Estimated by a model fitted to DFT

[ML-estimated r²SCAN+rVV10] I4/mcm Mo2B(101) on P-4m2 Si3Ge(110) [diamond structure (100)] (remark: this method failed a lab check: work of separation): ideal work of separation (W_sep) = 3.4 J/m²
[ML-estimated r²SCAN+rVV10] TiSi2(010) [Fddd]/Li(100) [Im-3m]: ideal work of separation (W_sep) = 1.9 J/m²
[ML-estimated r²SCAN+rVV10] YB2(10-10) [P6/mmm]/Bi2O2Se(103) [I4/mmm] (remark: this method failed a lab check: work of separation): ideal work of separation (W_sep) = 2.2 J/m²
[ML-estimated r²SCAN+rVV10] Zr(10-11) [P6_3/mmc]/KAgO(101) [I4/mmm] (remark: this method failed a lab check: work of separation): ideal work of separation (W_sep) = 2.2 J/m²